Machine-learning estimates, not calculations

I41/a BaWO4(112) on I-4 ZnAl2Se4(100) | estimated r2SCAN+rVV10 | work of separation (WoS): 0.43 J m⁻²